Machine-learning estimates, not calculations

{"formula": "monoclinic HfO2", "case": "first-neighbour pair formed by La occupying one Hf site and F at an interstitial site", "xc": "surrogate HSE06", "pair binding energy (La_Hf(0) + F_i(+1) → La_Hf–F_i(+1)) [eV]": 1.68}
{"formula": "zinc-blende SiGe", "sg": "F-43m", "case": "Fe_i-Li_i complex, an ordered alloy", "xc": "ML-HSE06", "charge-neutral pair binding energy [eV]": 0.19}
{"formula": "crystalline InGaZnO4, with Ga and Zn ordered in rows", "case": "Ag_In-Ta_In complex", "xc": "ML-estimated HSE06", "binding energy (positive if they attract) (Ag_In(-2) + Ta_In(+2) → Ag_In–Ta_In(0)) [eV]": 1.53}
{"formula": "wurtzite AlN", "case": "one I atom in place of a host N atom adjacent to substitutional C on the N site", "xc": "ML-predicted HSE06", "complex binding energy, C_N(0) + I_N(+2) → C_N–I_N(+2) [eV]": 0.49}
{"formula": "zinc-blende ZnSe", "case": "nearest-neighbor pair of a Ta_Zn substitution and boron at a zinc site", "xc": "estimated HSE06", "binding energy (positive if they attract) (Fermi level at the valence band's top) [eV]": -0.15}
{"formula": "cubic InP", "sg": "F-43m", "case": "Ta at a site normally held by In in the first coordination shell of Ti on the In sublattice", "xc": "ML-HSE06", "binding energy of the 0 complex [eV]": 0.13}
{"formula": "diamond cubic Si", "sg": "Fd-3m", "case": "extra Fe atom between lattice sites in the first coordination shell of the Cr interstitial", "xc": "ML-predicted HSE06", "binding energy (positive if they attract) (between neutral defects) [eV]": 0.56}
{"formula": "CuAu-I ordered InGaAs2", "sg": "P-4m2", "case": "Sn occupying one Ga site and Mn at a site normally held by In on neighbouring sites, an ordered alloy", "xc": "estimated HSE06", "binding energy, neutral complex from neutral partners [eV]": 0.73}
{"formula": "zinc-blende GaP", "case": "Se on P's site next to Zn on Ga's site", "xc": "ML-estimated HSE06", "binding energy evaluated at the conduction band's bottom [eV]": 0.59}
{"formula": "diamond-cubic Ge", "sg": "Fd-3m", "case": "Te-on-Ge substitution next to a single Bi atom replacing Ge", "xc": "estimated HSE06", "neutral-state association energy [eV]": 0.33}
{"formula": "2H-WSe2", "case": "P on Se's site next to interstitial Na", "xc": "ML-HSE06", "fixed-charge binding energy for P_Se(-1) + Na_i(+1) → P_Se–Na_i(0) [eV]": 0.53}
{"formula": "β-Si3N4", "case": "Ge substituting for Si paired with a Re_Si substitution", "xc": "estimated HSE06", "binding energy of the 0 complex [eV]": 0.04}